The following values are all machine-learning estimates of the named functional's results, rather than calculations or measurements. Some random noise has been added.

Estimated attachment energy (one extra neutral interstitial joining a neutral cluster, positive if bound) for the complex formed when a single B interstitial joins a cluster of four N substituted next to a vacancy in diamond-cubic Ge (ML-predicted hybrid DFT (HSE06)): 3.47 eV.
Checked the ML-predicted hybrid DFT (HSE06) pair binding energy for neutral defects (positive if bound) for a vacancy of Ge next to interstitial Ni in diamond-cubic Ge (Fd-3m) and got 3.0 eV.
What does ML-predicted hybrid DFT (HSE06) give for the interstitial binding energy (relative to the existing neutral cluster and a distant neutral interstitial, positive if bound) of the defect in silicon (Si) made by adding a single Nb interstitial to a vacant site bordered by two Ga in substitutional positions? 2.40 eV.
Result for the Cr_Si–As_Si complex in zinc-blende Si₀.₅Ge₀.₅ (F4̄3m, ordered alloy structure), ML-predicted hybrid DFT (HSE06) level, pairing energy for neutral defects (positive means attraction): 1.15 eV.
ML-predicted hybrid DFT (HSE06) | Cu on Si's site next to interstitial vanadium in diamond cubic Si (Fd-3m) | E_bind (neutral pair from neutral constituents, positive if bound) | 2.54 eV
With ML-predicted hybrid DFT (HSE06), the total binding energy (neutral cluster relative to all its separate neutral parts, positive if bound) for a vacancy whose nearest neighbours include three Al and one Bi in diamond cubic Si (Fd-3m) is about 4.93 eV.
In this work, the total cluster binding energy for the vacancy-dopant cluster P2NV in α-germanium (remark: all defects neutral) at the ML-predicted hybrid DFT (HSE06) level is 4.4 eV.
For a system consisting of the defect in Ge made by adding the Ti_i defect to the dopant-decorated vacancy N2V, the ML-predicted hybrid DFT (HSE06) interstitial detachment energy (cost of moving the added interstitial far from the cluster, all species neutral) is 4.28 eV.
With ML-predicted hybrid DFT (HSE06), the total binding energy (neutral cluster relative to all its separate neutral parts, positive if bound) for a vacant site bordered by one Sb and three Ga in substitutional positions in germanium is 3.3 eV.
The association energy for neutral defects (positive if bound) that ML-predicted hybrid DFT (HSE06) assigns to the ruthenium-molybdenum pair (Ru_Si–Mo_Si) in silicon is 1.4 eV.
